compound  functional  work of separation without relaxation [J/m²]
monolayer WSSe (Se side down) on Tl(10-10)  ML-r²SCAN+rVV10  0.4
Os(0001)/ML InSe  ML-r²SCAN+rVV10  2.1
Rh(111)/ML Bi2Se3  ML-r²SCAN+rVV10  1.7
Tl(0001)/ML MoSi2N4  ML-r²SCAN+rVV10  0.3